{"compound": "TiNiGaAl", "space_group": "No. 216", "method": "ML-DFT (r2SCAN)", "plasma frequency [eV]": 2.70}
{"compound": "V₃Fe₄", "space_group": "No. 148", "method": "ML-DFT (r2SCAN)", "plasma frequency [eV]": 3.72}
{"compound": "Ba₂TiSe₃S", "space_group": "No. 71", "method": "ML-r2SCAN+rVV10", "plasma frequency [eV]": 0.61}
{"compound": "Ba₅Pd₂N", "space_group": "No. 140", "method": "ML-DFT (r2SCAN)", "plasma frequency [eV]": 1.71}